Output of a DFT surrogate (not simulated directly)

Formula; Method; Remark; Valence offset (film less substrate) [eV]
cubic ZnS (110) deposited on tetragonal AgGaS₂ (101); ML-r2SCAN+rVV10 with HSE06 band edges; -; -0.4
hexagonal MoTe₂ (0001) deposited on trigonal BaMg₂As₂ (0001); ML-r2SCAN+rVV10 with HSE06 band edges; -; -0.7
trigonal AgScSe₂ (101̄0) deposited on orthorhombic Ba₂ZnAs₂ (010); ML-r2SCAN+rVV10 with HSE06 band edges; -; -0.6
cubic ZnS (110) deposited on cubic GaAs (100), coincidence cell 2; ML-r2SCAN+rVV10 with HSE06 band edges; -; -1.4
P-3m1 MgBr2(0001) on C2221 BaNb2O6(010); ML-r2SCAN+rVV10 with HSE06 band edges; -; -0.2
P-3m1 SrMg2N2(0001) on Pnma Ca2SiO4(010); ML-r2SCAN+rVV10 with HSE06 band edges; -; 3.1
Pnma SrZrO3(001) on P-31m CaSb2O6(11-20); ML-r2SCAN+rVV10 with HSE06 band edges; -; 0.8
P3121 Se(10-10) on P63/mmc MoSe2(0001); ML-r2SCAN+rVV10 with HSE06 band edges; -; 0.0
monoclinic Bi₂O₃ (010) deposited on tetragonal AgGaTe₂ (101), coincidence cell 2; ML-r2SCAN+rVV10 with HSE06 band edges; -; -1.5
trigonal SrZn₂P₂ (0001) deposited on cubic K₂PtCl₆ (100); ML-r2SCAN+rVV10 with HSE06 band edges; -; 2.3
cubic SrN₂O₆ (110) deposited on trigonal Mg₄Ta₂O₉ (0001); ML-r2SCAN+rVV10 with HSE06 band edges; -; -2.0
orthorhombic GdGaO₃ (110) deposited on SiC (110) [F4̄3m]; ML-r2SCAN+rVV10 with HSE06 band edges; 4f levels left out; -2.7